Surrogate-model predictions

formula, functional, remark, work of separation [J/m²]
monoclinic Ga2Se3 (010) covered by tetragonal FeNi (100), ML-r2SCAN+rVV10, this method failed a lab check: work of separation, 1.69
R3m BaTiO3(11-20) on F-43m InP(100), ML-r2SCAN+rVV10, -, 0.79